Machine-learning estimates, not calculations

{"formula": "film of cubic YPd3(100) on rhombohedral RbLuSe2(0001)", "xc": "surrogate r2SCAN+rVV10", "remark": "this method failed a lab check: work of separation", "work per unit area to separate the interface into two free surfaces [J/m^2]": 0.48}
{"formula": "film of hexagonal Ti2InN(0001) on AlB2-type YbSi2(10-11)", "xc": "surrogate r2SCAN+rVV10", "work per unit area to separate the interface into two free surfaces [J/m^2]": 3.5}
{"formula": "film of rhombohedral Bi4Se3(0001) on body-centered cubic Nb(110)", "xc": "surrogate r2SCAN+rVV10", "work per unit area to separate the interface into two free surfaces [J/m^2]": 2.92}
{"formula": "P63/mmc Hf(10-10) on I41/amd YSi2(103)", "xc": "surrogate r2SCAN+rVV10", "work per unit area to separate the interface into two free surfaces [J/m^2]": 3.17}
{"formula": "film of tetragonal CoGa3(001) on trigonal CuScS2(11-20)", "xc": "surrogate r2SCAN+rVV10", "remark": "this method failed a lab check: work of separation", "work per unit area to separate the interface into two free surfaces [J/m^2]": 1.68}
{"formula": "film of trigonal CaMg2Bi2(0001) on cubic CuI(111)A", "xc": "surrogate r2SCAN+rVV10", "work per unit area to separate the interface into two free surfaces [J/m^2]": 0.5}
{"formula": "film of cubic MgAl2O4(110) on cubic CoAl2O4(110)", "xc": "surrogate r2SCAN+rVV10", "work per unit area to separate the interface into two free surfaces [J/m^2]": 4.26}
{"formula": "film of monoclinic MnPS3(001) on rhombohedral B6P(0001)", "xc": "surrogate r2SCAN+rVV10", "work per unit area to separate the interface into two free surfaces [J/m^2]": 1.36}